Neural-network predictions for materials that may not exist (not calculations):

Formula & Symmetry & Method & Maximum polar-mode LO frequency ω_LO [1/cm] \\
\hline
NaCu2NbTe4 & Ama2 & ML-r2SCAN & 271 \\
LiRb2Br3 & Pnma & ML-r²SCAN and r²SCAN+rVV10 & 347 \\
MnBa2Ge2OS6 & P-421m & ML-r2SCAN & 637 \\
GaSbF4 & Pnma & ML-r2SCAN & 547 \\
CdZn3O4 & Cmmm & ML-r2SCAN & 540 \\
LuZrF7 & P21 & ML-r2SCAN & 658 \\
GaOBr & P21/c & ML-r²SCAN+rVV10 and r²SCAN & 756 \\
CuBeMg2O7 & P-1 & ML-r²SCAN+U and HSE06 & 1059 \\
Ba2P2TeO9 & P-1 & ML-r2SCAN & 1172 \\
WCdCa2O6 & P21/c & ML-r²SCAN+U and HSE06 & 778 \\
Sr4TeSe2S & Imma & ML-r²SCAN+rVV10 and r²SCAN & 238 \\
SnAl2S & I-42d & ML-r²SCAN+rVV10 and r²SCAN & 415 \\
BaAsP & I212121 & ML-r2SCAN & 373 \\
RhCs2F6 & P-3m1 & ML-r²SCAN and HSE06 & 616 \\
K2Ca7H6S2N6 & P21/c & ML-r2SCAN & 3413 \\
V2LaGdO8 & I-4m2 & ML-r2SCAN & 947 \\